Within ML-r2SCAN and r2SCAN+rVV10, HfCl4 [P2/c] is found to have a static permittivity of 5.62.
HfMnO6Sr2 [Pbam, orthorhombic] was studied in ML-r2SCAN+U, with HSE06's ε∞, where its static permittivity equals 27.6.
Within ML-r2SCAN+U and HSE06, CuMnO2 [C2/m, monoclinic] is found to have a static permittivity of 9.8.
AsCs3S3 [P2_13, cubic] was studied in ML-r2SCAN and r2SCAN+rVV10, where its static permittivity equals 7.3.